| formula | space group | method | remark | result |
|---|---|---|---|---|
| O5BiAs4 | I4/mmm, tetragonal | ML-r2SCAN+rVV10 | - | estimated band gap 0.00 eV |
| TiNiGa contact to zinc oxide (10-10) | - | ML-r2SCAN with HSE06 band edges | this method failed a lab check | electron barrier -0.23 eV |
| calcium pyroniobate (110) (Fd-3m) on a zinc germanium nitride (010) (Pna21) substrate | - | ML-r2SCAN+rVV10 with HSE06 band edges | - | valence offset (film less substrate) -0.05 eV |
| Tl2TiSnSe4 | I-42m, tetragonal | ML-r2SCAN+rVV10 | - | hole mass 0.70 m_e |